Surrogate-model predictions for possibly hypothetical materials (not calculations).

Calculations on a Ta2AlC/boron phosphide (001) Schottky junction with ML-r2SCAN yield an interfacial energy γ of 1.14 J/m^2.
With ML-r2SCAN, we obtain for WIr3 on BP(001) an interfacial energy γ of 1.76 J/m^2.
With ML-r2SCAN, we obtain for a Nb6C5/silicon (001) Schottky junction, with F segregation an interfacial energy γ of 0.44 J/m^2.
With ML-r2SCAN, we obtain for Er3Si5 on GaP(001) an interfacial energy γ of -0.04 J/m^2.
Calculations on a niobium monoxide/Ga2AsP (110) Schottky junction with ML-r2SCAN yield an interfacial energy γ of -0.18 J/m^2.
With ML-r2SCAN, we obtain for a NbAu2/aluminum antimonide (001) Schottky junction an interfacial energy γ of 0.79 J/m^2.
With ML-r2SCAN, we obtain for a niobium disilicide/β-Ga2O3 (-201) Schottky junction an interfacial energy γ of 0.22 J/m^2.
Calculations on a Pd2B/α-Ga2O3 (0001) Schottky junction with ML-r2SCAN yield an interfacial energy γ of 1.00 J/m^2.
With ML-r2SCAN, we obtain for Ti2Pd3 on 3C-SiC(110) an interfacial energy γ of 1.57 J/m^2.
With ML-r2SCAN, we obtain for a Pt2Te3/3C-SiC (001) Schottky junction an interfacial energy γ of 1.16 J/m^2.
Calculations on a ScGa2/beryllium telluride (001) Schottky junction with ML-r2SCAN yield an interfacial energy γ of 0.25 J/m^2.
Calculations on a titanium disilicide/zinc oxide (10-10) Schottky junction with ML-r2SCAN yield an interfacial energy γ of -0.30 J/m^2.